Estimated by a model fitted to DFT

| Compound | Functional | Remark | Work of separation [J/m²] |
|---|---|---|---|
| Ag(111)/monazite-structured LaPO4(010) interface | estimated r²SCAN+rVV10 | this method failed a lab check: a work of adhesion's change between two substrates | 0.51 |
| orthorhombic Y3Ge4(001) on monoclinic LaNbO4(010) | estimated r²SCAN+rVV10 | this method failed a lab check: work of separation | 1.39 |
| trigonal TiTe2(0001) on cubic Pt(100) | estimated r²SCAN+rVV10 | - | 1.79 |
| P42/ncm AuBr(001) on I4/mcm SrS2(001) | estimated r²SCAN+rVV10 | - | 0.2 |